# Properties predicted by machine learning for known or invented materials

Q: What does ML-r2SCAN+rVV10 give for GaCrS3 (P31c, trigonal)?
A: The estimated electronic band gap is 1.5 eV.

Q: What does ML-r2SCAN+rVV10 give for 1L-SnO/Ti2CCl2?
A: The unrelaxed separation energy per unit area is 0.2 J/m^2.

Q: What does ML-HSE06 give for amorphous Sb6Se78Si16 (remark: a learned potential made the glass)?
A: The estimated bandgap energy with band tails omitted is 2.3 eV.

Q: What does ML-r2SCAN+rVV10 give for Fm-3m TbAs(100) on R-3m NaYS2(10-14), fit 2 (remark: this method failed a lab check)?
A: The work of separation per unit area is 0.8 J/m^2.

Q: What does ML-rev-vdW-DF2 give for a (11-21) slab of Al2As2Te5 (P-3m1, trigonal)?
A: The work function Φ is 4.7 eV.

Task: estimate the ML-r2SCAN result for a (1 1 0) slab of LiTa3Al4 (Im-3m, cubic).
Answer: surface energy 1.6 J/m^2

Q: What does ML-r2SCAN give for BaSr3Ni4Pt2 (P4/nmm)?
A: The electrical resistivity at 300 K is 34 μΩ·cm.

Task: estimate the ML-r2SCAN+U result for NiTiF6 (R-3, rhombohedral) (for T = 300 K).
Answer: lattice thermal conductivity κl in the absence of isotopic disorder 6 W/m-K

Q: What does ML-r2SCAN+U give for a (11-23) slab of Sr9Ni7O21 (R-3c, rhombohedral)?
A: The ionization energy is 4.5 eV.

Task: estimate the ML-r2SCAN+rVV10 result for LaCaMgBi2 (Cmc2_1, orthorhombic) (remark: without LO-TO splitting).
Answer: highest optical phonon frequency at Γ 242 1/cm

Q: What does ML-r2SCAN give for LaCa2Al2 (P6_3/mmc, hexagonal)?
A: The intraband plasma frequency is 2.3 eV.

Task: estimate the ML-r2SCAN result for SrBr2·2H2O (C2/c, monoclinic) (for T = 300 K).
Answer: lattice thermal conductivity κl in the absence of isotopic disorder 1.1 W/m-K